# Surrogate-model predictions for possibly hypothetical materials

Task: estimate the ML-r2SCAN shifted to the HSE06 gap result for GdZn3N3 (space group P63/mmc, No. 194).
Answer: direct absorption at 589 nm 3.5 per μm

Q: What does ML-r2SCAN give for Hf3Fe9Bi3Pt2Au12 (space group R3m)?
A: The elastic constant (C44) is 26.5 GPa.

Task: estimate the ML-r2SCAN result for TbNi4P2 (space group P42/mnm, No. 136).
Answer: reflectance (450 nm) 41.4 %

Q: What does ML-r2SCAN+rVV10 shifted to the HSE06 gap give for ordered Mg0.5Cd0.5Te (space group Pmc21, No. 26)?
A: The birefringence at long wavelengths is 0.0137.

Q: What does ML-r2SCAN+rVV10 give for orthorhombic CrB(010) on top of tetragonal MoO2(100)?
A: The contact potential is -1.97 eV.

Task: estimate the ML-r2SCAN+rVV10 result for C10H12N2 (space group Cc, No. 9).
Answer: gap slope with pressure -108 meV/GPa

Task: estimate the ML-r2SCAN result for Sc9Ti2Ni4 (space group Pmm2, No. 25).
Answer: elastic constant (C66) 36.6 GPa

Q: What does ML-r2SCAN+rVV10 give for bcc Ta(100) on top of cubic RbF(100)?
A: The interface dipole is 3.77 eV.

Q: What does ML-r2SCAN give for Sr4PtO6 (space group R-3c, No. 167)?
A: The reflectance below the gap is 0.122.

Q: What does ML-HSE06 give for a Ga vacancy defect in NaZn2GaO4 (space group I-42m, No. 121) (remark: further charges may be stable)?
A: The transition level below conduction band (0/-1) is 1.28 eV.

Task: estimate the ML-r2SCAN result for MoVSb2 (space group Pmc21).
Answer: mean sound speed 3.13 km/s

Q: What does ML-r2SCAN give for Sr2MgIr2 (space group C2/c, No. 15)?
A: The longitudinal sound speed is 3.61 km/s.

Q: What does ML-r2SCAN+rVV10 and r2SCAN give for Cs2Rh2Te3S (space group C2)?
A: The electron polaron binding is 12 meV.

Task: estimate the ML-r2SCAN result for CaV2S3O3 (space group Aea2, No. 41).
Answer: density 3.07 g/cm³

Task: estimate the ML-r2SCAN result for Y9In3Ge2 (space group P-3m1, No. 164).
Answer: highest phonon frequency 213 cm-1

Q: What does ML-r2SCAN give for Zn2W2Os (space group I4/mmm)?
A: The sunlight absorbed by an opaque piece is 43.3 %.